Estimated by a model fitted to DFT

We ran estimated HSE06 on C at a Ge site paired with Y replacing a Ge atom in hexagonal GeO2 and found that its stabilization energy of the pair in C_Ge(+1) + Y_Ge(+1) → C_Ge–Y_Ge(+2) is 1.28 eV.

We ran surrogate HSE06 on Al on Si's site next to F on C's site in 4H-SiC (P63mc) and found that its complex binding energy, Al_Si(-1) + F_C(+1) → Al_Si–F_C(0) is 1.39 eV.

We ran surrogate HSE06 on Ta on Hf's site next to W on Hf's site in HfO2 (Pca21) and found that its charge-neutral pair binding energy is 0.24 eV.

When a Li atom at an interstitial site beside a Ge vacancy in SiGe, ordered as zinc blende (the real alloy is random) is calculated with estimated HSE06, the pair binding energy at total charge -2 is 1.8 eV.

When the nearest-neighbour pair of the Nb_Si substitutional defect and the O interstitial in α-quartz SiO2 is calculated with ML-HSE06, the binding energy (Fermi level at the valence band's top) is -0.54 eV.

We ran ML-predicted HSE06 on the first-neighbour pair formed by an extra Be atom between lattice sites and Sn at a site normally held by In in CuAu-type InGaAs2 (an ordered alloy) and found that its binding energy for all-neutral constituents is -0.17 eV.

We ran surrogate HSE06 on the Li_Al-Be_i complex in wurtzite AlN (P63mc) and found that its reaction energy gain for Li_Al(-1) + Be_i(+2) → Li_Al–Be_i(+1) is 2.78 eV.

When a single Ti atom replacing Cd and S at a site normally held by Te side by side in zinc-blende CdTe is calculated with surrogate HSE06, the binding energy for all-neutral constituents is 0.24 eV.

We ran ML-predicted HSE06 on Zr on the Ga site beside substitutional Si on the Ga sublattice in ZB GaAs and found that its binding energy at E_F = the conduction band's bottom is -0.22 eV.

When a Zn_Ti substitution beside La at a Ti site in anatase TiO2 is calculated with surrogate HSE06, the charge-neutral pair binding energy is 0.79 eV.

We ran ML-predicted HSE06 on the Mg_La-V_O pair in hexagonal La2O3 and found that its E_B (neutral) is 3.73 eV.

We ran ML-HSE06 on Ti on the Ga sublattice directly beside the B_Ga substitutional defect in alpha-GaN and found that its binding energy in the neutral charge state is 0.15 eV.

We ran ML-estimated HSE06 on a complex of sodium in place of one gallium atom and substitutional zirconium on the gallium sublattice in monoclinic Ga2O3 and found that its association energy for Na_Ga(-2) + Zr_Ga(+1) → Na_Ga–Zr_Ga(-1) is 1.02 eV.

We ran ML-HSE06 on Ca on In's site next to S on O's site in bixbyite In2O3 and found that its pair binding energy (Ca_In(-1) + S_O(0) → Ca_In–S_O(-1)) is 0.06 eV.

We ran estimated HSE06 on one Si atom in place of a host In atom in the first coordination shell of the Nb_In substitutional defect in ZB InP and found that its pair binding energy at total charge +2 is -0.23 eV.

We ran ML-predicted HSE06 on the C_Al substitutional defect with Cd substituting for Al as its nearest neighbour in alpha-Al2O3 (R-3c) and found that its stabilization energy of the pair in C_Al(0) + Cd_Al(-1) → C_Al–Cd_Al(-1) is 0.53 eV.